Surrogate-model predictions (not simulated directly)

When PaYCeO6 (No. 44) is calculated with ML-DFT (r2SCAN), the ε∞ (r2SCAN) is 5.7.

When Ag3Li9H4Cl8 (No. 31) is calculated with ML-DFT (r2SCAN), the ε∞ is 3.0.

We ran ML-hybrid DFT (HSE06) on Al2PtMgO6 (No. 146) and found that its ε∞ is 4.2.

We ran ML-DFT (r2SCAN) on InNbTi2O8 (No. 29) and found that its ε∞ is 5.8.

We ran ML-hybrid DFT (HSE06) on Ga2HgO4 (No. 227) and found that its ε∞ is 4.4.

When Sr3P2 (I-42d) is calculated with ML-DFT (r2SCAN), the ε∞ (r2SCAN) is 7.3.

When TmY3Cs4S8 (No. 194) is calculated with ML-DFT (r2SCAN), the ε∞ (r2SCAN) is 4.6.

When Al2In2CuF15 (No. 167) is calculated with ML-r²SCAN and r²SCAN+rVV10, the ε∞ is 2.5.